formula  functional  remark  Young modulus [GPa]
a-In29.6Ge6.3Zn3.6O60.6  ML-r²SCAN+rVV10  a learned potential made the glass  102
amorphous germanium-antimony-tellurium (12 at.% Ge, 58 at.% Sb and 30 at.% Te)  ML-r²SCAN+rVV10  a learned potential made the glass  28.3
amorphous Fe60La34Al6 oxide  ML-r²SCAN+rVV10  a learned potential made the glass  87
amorphous Al65La28Ti7 oxide  ML-r²SCAN+rVV10  a learned potential made the glass  109
amorphous Si39Ir28Ge26B7 oxide  ML-r²SCAN+rVV10  a learned potential made the glass  59
amorphous Al54Si27Sc19 oxide  ML-r²SCAN+rVV10  a learned potential made the glass  116
amorphous tin-germanium-selenium (14 at.% Sn, 23 at.% Ge and 63 at.% Se)  ML-r²SCAN+rVV10  a learned potential made the glass  19.4
a-Al17.2Ti8.8B6.9Ga5.4O61.8  ML-r²SCAN+rVV10  a learned potential made the glass  119